Values estimated by a neural network (not simulated directly)

Task: estimate the ML-DFT (PBEsol) result for Mg5Co4AgSe13O2 [P4/mmm].
Answer: E_f -0.72 eV atom⁻¹

Task: estimate the ML-r²SCAN+rVV10 with HSE06 band edges result for CuAlTe₂ (110) covered by hexagonal CdSe (0001)B.
Answer: barrier height for holes going from the film to the substrate -0.90 eV

Q: What does ML-r2SCAN meta-GGA give for paulmooreite (Pb₂As₂O₅)?
A: The electron band mass is 0.85 mₑ.

Q: What does ML-r2SCAN meta-GGA give for dilute-limit Si incorporation in Al?
A: The enthalpy of dissolution of the solute from its elemental form is 0.66 eV.